Surrogate-model predictions

Formula  Symmetry  System  Functional  Remark  (-1/-2) thermodynamic transition level above the valence band edge [eV]
polar orthorhombic HfO2  #29  La_Hf–Ag_Hf pair  ML-predicted HSE  shallow levels aren't counted  1.25